Estimates, from a fitted model

Columns: ML-estimated band gap E_g [eV]; ML-estimated polycrystalline Young's modulus [GPa]
TbVO3.99S0.01: 3.61, 135
LaGaOSe0.3S1.7: 2.57, 89
ReTe<sub>2</sub>: 0.21, 68
Sm3Ge2ClO8: 4.86, 123
FeInLu<sub>2</sub>O<sub>6</sub>: 2.31, 195
O<sub>12</sub>Ti<sub>3</sub>Yb<sub>4</sub>: 3.77, 245
Sn<sub>0.99</sub>Ge<sub>0.01</sub>Se (Pnma, #62): 0.88, 44.9
OsSe<sub>0.04</sub>S<sub>1.96</sub>: 2.01, 324
AgEuS<sub>3</sub>Sb: 1.54, 46.5
Sb2Se2.09S0.91: 1.26, 37.1
GaN<sub>0.6</sub>As<sub>0.4</sub>: 1.38, 178
Cs<sub>2</sub>PdSe<sub>6</sub>Sn<sub>2</sub>: 1.48, 22.3
ZnS<sub>0.4</sub>Fe<sub>1.6</sub>O<sub>4</sub>: 2.40, 109
Cd<sub>5</sub>Rb<sub>2</sub>Sb<sub>4</sub>: 0.41, 27.7
Cs<sub>2</sub>F<sub>6</sub>Sb: 2.31, 19.6
Mn0.13TePb0.87: 0.43, 55
Ga1.65Sb0.35Te0.15: 0.75, 67
ZrPb2Se2S2: 0.92, 53
CsPrSe3O8: 4.35, 42.9
Na<sub>0.768</sub>K<sub>0.032</sub>Fe<sub>1.6</sub>Se<sub>2</sub> (I4/m, #87): 0.66, 33.6
Mg<sub>0.95</sub>Zn<sub>0.05</sub>Mo<sub>6</sub>O<sub>13</sub> (R-3, #148): 0.91, 193
Cd<sub>0.967</sub>In<sub>0.0011</sub>Ga<sub>0.0209</sub>Cr<sub>2</sub>Se<sub>4</sub>: 1.25, 70
H<sub>2</sub>O<sub>5</sub>SeZn: 4.65, 67
Ag<sub>3</sub>S<sub>3</sub>Y: 1.80, 56